Output of a DFT surrogate for materials that may not exist.

| formula | theory | remark | density [g/cm^3] |
|---|---|---|---|
| amorphous W18.4B13.9O50.8N16.9 | ML-r2SCAN+rVV10 | a learned potential made the glass | 5.6 |
| amorphous As23Si19Te27Se31 | ML-r2SCAN+rVV10 | a learned potential made the glass | 4.2 |
| amorphous Si78Al14B8 oxynitride with 42% N | ML-r2SCAN+rVV10 | a learned potential made the glass | 2.7 |
| iron-copper-phosphorus glass (62 at.% Fe, 21 at.% Cu and 17 at.% P) | ML-r²SCAN | a learned potential made the glass | 7.4 |
| amorphous hafnium-arsenic-selenium (48 at.% Hf, 18 at.% As and 34 at.% Se) | ML-r2SCAN+rVV10 | a learned potential made the glass | 9.9 |
| amorphous Al54Mo25Ta21 oxide | ML-r2SCAN+rVV10 | a learned potential made the glass | 5.0 |
| amorphous Bi84Ti16 oxide | ML-r2SCAN+rVV10 | a learned potential made the glass | 8.0 |
| amorphous Sn-In-Bi-O (cation ratio Sn:In:Bi = 51:38:11) | ML-r2SCAN+rVV10 | a learned potential made the glass | 6.9 |